Surrogate-model predictions

* copper aluminum ditelluride (103)/gallium antimonide (110): ML-r2SCAN+rVV10 W_sep 0.7 J/m^2
* molybdenum digermanide (100)/holmium monotelluride (100): ML-r2SCAN+rVV10 W_sep 1.6 J/m^2
* CuAu(101)/cesium sulfide (001): ML-r2SCAN+rVV10 (remark: this method failed a lab check: work of separation) W_sep 0.7 J/m^2
* Ir(001) on YOF(0001) (rhombohedral oxyfluoride structure): ML-r2SCAN+rVV10 (remark: this method failed a lab check: a work of adhesion's change between two substrates) W_sep 0.6 J/m^2
* trititanium aluminide (101̄0)/iridium oxide (101): ML-r2SCAN+rVV10 W_sep 6.3 J/m^2
* rhombohedral molybdenum disulfide (0001)/OsAs₂(010): ML-r2SCAN+rVV10 W_sep 0.4 J/m^2
* TiRe(100)/TiIr₃(100): ML-r2SCAN+rVV10 W_sep 5.7 J/m^2
* cadmium uranate (010)/Ba₂ZrS₄(001): ML-r2SCAN+rVV10 W_sep 0.6 J/m^2
* niobium digermanide (101̄1)/zirconium disilicide (010): ML-r2SCAN+rVV10 W_sep 3.2 J/m^2
* Cmcm Pd3S(001) on P21/m ZrS3(001): ML-r2SCAN+rVV10 (remark: this method failed a lab check: work of separation) W_sep 1.5 J/m^2
* Fm-3m LaP(100) on Pnma CuSbS2(001): ML-r2SCAN+rVV10 W_sep 0.9 J/m^2
* Ce(111) on Ta-ended TaN(10−12) (tungsten carbide structure): ML-r2SCAN+rVV10 (remark: this method has passed no lab check, and failed one on pairs that react) W_sep 3.2 J/m^2
* P-3m1 ZrTe2(0001) on I41md NbAs(001): ML-r2SCAN+rVV10 W_sep 2 J/m^2
* Cd(0001) on WO2(100) (tugarinovite structure): ML-r2SCAN+rVV10 (remark: this method has passed no lab check, and failed one on pairs that react) W_sep 0.8 J/m^2
* calcium bromide (010)/rubidium iodide (110): ML-r2SCAN+rVV10 W_sep 0.2 J/m^2
* tungsten carbide (101̄0)/nickel subsulfide (011̄2): ML-r2SCAN+rVV10 W_sep 3.6 J/m^2
* TmIn₃(110)/YIr₂(110): ML-r2SCAN+rVV10 W_sep 3.4 J/m^2
* I-42d MgGeAs2(100) on Fm-3m CaS(100): ML-r2SCAN+rVV10 W_sep 0.7 J/m^2
* copper indium diselenide (101)/thallium iodide (010): ML-r2SCAN+rVV10 W_sep 0.3 J/m^2
* scandium monogermanide (010)/gallium(III) selenide (010): ML-r2SCAN+rVV10 (remark: this method failed a lab check: work of separation) W_sep 1.4 J/m^2
* tungsten carbide (101̄1)/tetragonal yttrium disilicide (103): ML-r2SCAN+rVV10 W_sep 3.3 J/m^2
* PrCd(100)/Ca₃SnO(110): ML-r2SCAN+rVV10 (remark: this method failed a lab check: work of separation) W_sep 1.3 J/m^2
* Pnma Sb2Se3(101) on P-43m Cu3NbSe4(100): ML-r2SCAN+rVV10 W_sep 0.5 J/m^2
* TaNi₃(001)/titanium(0001): ML-r2SCAN+rVV10 W_sep 5.1 J/m^2
* yttrium fluorosulfide (101̄0)/CaMg₂As₂(101̄1): ML-r2SCAN+rVV10 W_sep 0.6 J/m^2
* silver(111)/indium(I) iodide (010): ML-r2SCAN+rVV10 (remark: this method failed a lab check: work of separation) W_sep 0.7 J/m^2
* Hf₅Te₄(100)/ruthenium dioxide (110): ML-r2SCAN+rVV10 W_sep 2.7 J/m^2
* aluminum(111)/lanthanum gallate (110): ML-r2SCAN+rVV10 (remark: this method failed a lab check: work of separation) W_sep 1.5 J/m^2
* Pm-3m TmIn3(100) on P63/mmc Ru2B3(10-12): ML-r2SCAN+rVV10 W_sep 3.2 J/m^2
* PdCoO₂(011̄2)/TaNi₃(100): ML-r2SCAN+rVV10 W_sep 3.2 J/m^2
* I41/amd Mo2N(001) on P63/mmc Zr3Al3C5(0001): ML-r2SCAN+rVV10 W_sep 2.8 J/m^2
* boron subarsenide (011̄2)/magnesium iodide (0001): ML-r2SCAN+rVV10 W_sep 0.1 J/m^2